Estimates for ideal, clean interfaces

Calculations on the monoclinic CuNbO₃(110)/orthorhombic BaZnOS(110) interface with surrogate r²SCAN+rVV10 yield an interface separation energy of 1.77 J/m^2.

Calculations on the C49 ZrSi₂(001)/cubic NiAl(110) interface with surrogate r²SCAN+rVV10 yield an interface separation energy of 2.75 J/m^2.

With surrogate r²SCAN+rVV10, we obtain for the orthorhombic Bi₂TeO₆(010)/spinel MgIn₂S₄(100) interface an interface separation energy of 1.17 J/m^2.

With surrogate r²SCAN+rVV10, we obtain for the cubic InP(110)/trigonal CaMg₂Bi₂(0001) interface an interface separation energy of 0.87 J/m^2.